Estimated by a model fitted to DFT

{"formula": "GaAs (gallium arsenide)", "case": "(Ta_Ga–Ti_Ga) defect complex", "xc": "surrogate HSE06", "binding energy E_b (> 0 is attractive) for p-type limit, E_F = E_v [eV]": -0.53}
{"formula": "2H-molybdenum disulfide", "sg": "P63/mmc", "case": "(Ta_Mo–W_Mo) defect complex", "xc": "estimated HSE06", "binding energy E_b (> 0 is attractive) for Ta_Mo′ + W_Mo^× -> (Ta_Mo–W_Mo)′ [eV]": -0.13}
{"formula": "BN", "sg": "F-43m", "case": "Ba on B's site next to Re on B's site", "xc": "estimated HSE06", "binding energy E_b (> 0 is attractive) for n-type limit, E_F = E_c [eV]": 0.06}
{"formula": "rutile tin dioxide", "sg": "P42/mnm", "case": "(Li_i–Na_i) defect complex", "xc": "surrogate HSE06", "binding energy E_b (> 0 is attractive) for E_F = E_v + E_g/2 [eV]": -0.2}
{"formula": "InGaZnO4", "sg": "P2/m", "case": "S on O's site next to Si on Zn's site, an ordered alloy", "xc": "estimated HSE06", "binding energy E_b (> 0 is attractive) for neutral defects [eV]": -0.26}
{"formula": "GaN (gallium nitride)", "case": "(Fe_Ga–Hf_Ga) defect complex", "xc": "estimated HSE06", "binding energy E_b (> 0 is attractive) for neutral defects [eV]": 1.14}
{"formula": "Si (silicon)", "case": "(Zn_Si–Na_i) defect complex", "xc": "estimated HSE06", "binding energy E_b (> 0 is attractive) for Zn_Si′ + Na_i^• -> (Zn_Si–Na_i)^× [eV]": 0.75}
{"formula": "zinc-blende ZnSe", "sg": "F-43m", "case": "Ca on Zn's site next to interstitial C", "xc": "estimated HSE06", "binding energy E_b (> 0 is attractive) for Ca_Zn^× + C_i^× -> (Ca_Zn–C_i)^× [eV]": 0.36}
{"formula": "4H-silicon carbide", "case": "(Ge_C–Si_C) defect complex", "xc": "ML-HSE06", "binding energy E_b (> 0 is attractive) for E_F = E_v + E_g/2 [eV]": -0.14}
{"formula": "CuAu-I ordered In0.5Ga0.5As", "case": "(La_Ga–Ni_Ga) defect complex, ordered arrangement of the alloy atoms", "xc": "ML-estimated HSE06", "binding energy E_b (> 0 is attractive) for neutral defects [eV]": 0.1}
{"formula": "monoclinic ZrO2", "sg": "P21/c", "case": "As on Zr's site next to Y on Zr's site", "xc": "ML-HSE06", "binding energy E_b (> 0 is attractive) for As_Zr^• + Y_Zr^× -> (As_Zr–Y_Zr)^• [eV]": 0.53}
{"formula": "quartz (silica)", "sg": "P3221", "case": "(As_O–Zr_Si) defect complex", "xc": "ML-HSE06", "binding energy E_b (> 0 is attractive) for As_O^••• + Zr_Si^× -> (As_O–Zr_Si)^••• [eV]": 2.54}